CaMgAgAl (space group F4̄3m) by ML-r²SCAN -> rms Fermi velocity 7.9 ×10⁵ m/s
RuRh₂Al₃ (space group P4/mmm) by ML-r²SCAN -> elastic constant (C44) 125.3 GPa
MoNi3 on CdS(0001) by ML-r2SCAN with HSE06 band edges (remark: this method failed a lab check) -> hole barrier 2.06 eV
HfZrAlFe (space group F4̄3m) by ML-r²SCAN -> interband ε2 (1.25 eV) 27.9
PbSr₂Si₂O₇ (space group Cmcm), neutral O-site vacancy (V_O), O-rich growth conditions by ML-r²SCAN -> change of net moment -0.01 μB
Co₃PtTe₈ (space group C2/m) by ML-r2SCAN+rVV10 -> resistivity times mean free path along worst axis 29.9 ×10⁻¹⁶ Ω m²
RbK₂HgCl₅ (space group Immm) by ML-r2SCAN+rVV10 -> density 3.32 g/cm³
KSnIO₆ (space group P6₃22) by ML-r²SCAN -> highest polar longitudinal frequency 720 cm-1